Machine-learning estimates, not calculations

Task: estimate the ML-r2SCAN+rVV10 result for a ZrNi₃(10-10)/ScAl₃(111) junction.
Answer: interfacial work of separation 3.98 J/m^2

Q: What does ML-r2SCAN+rVV10 give for Ir(111) on Si-ended V3Si(111) (A15 structure) (remark: this method has passed no lab check, and failed one on pairs that react)?
A: The interfacial work of separation is 5.02 J/m^2.

Task: estimate the ML-r2SCAN+rVV10 result for I4/mmm Ba2ZrS4(001) on Fm-3m Cs2SnCl6(100).
Answer: interfacial work of separation 0.22 J/m^2

Task: estimate the ML-r2SCAN+rVV10 result for a PbI₂(0001)/Te₂O₅(001) junction.
Answer: interfacial work of separation 0.17 J/m^2

Q: What does ML-r2SCAN+rVV10 give for a KMgH₃(110)/Nd₂O₂Te(103) junction?
A: The interfacial work of separation is 0.83 J/m^2.

Task: estimate the ML-r2SCAN+rVV10 result for a tetragonal MoO₂(100)/ZrSi₂(010) junction.
Answer: interfacial work of separation 2.45 J/m^2

Q: What does ML-r2SCAN+rVV10 give for a Pt₃Si(10-1)/Mg₂GeO₄(110) junction (remark: this method failed a lab check: work of separation)?
A: The interfacial work of separation is 2.03 J/m^2.

Q: What does ML-r2SCAN+rVV10 give for a TaRuSb(110)/cubic CsPbBr₃(100) junction?
A: The interfacial work of separation is 1.16 J/m^2.

Task: estimate the ML-r2SCAN+rVV10 result for a ZrIr₃(110)/NbIr(100) junction.
Answer: interfacial work of separation 7.29 J/m^2

Task: estimate the ML-r2SCAN+rVV10 result for a Pd(100)/CoPt(100) junction.
Answer: interfacial work of separation 4.1 J/m^2

Q: What does ML-r2SCAN+rVV10 give for a Cu₂HgSiTe₄(110)/As₂S₃(010) junction?
A: The interfacial work of separation is 0.35 J/m^2.

Task: estimate the ML-r2SCAN+rVV10 result for R-3m BaSiF6(10-10) on P4/mmm K2PtCl4(001).
Answer: interfacial work of separation 0.46 J/m^2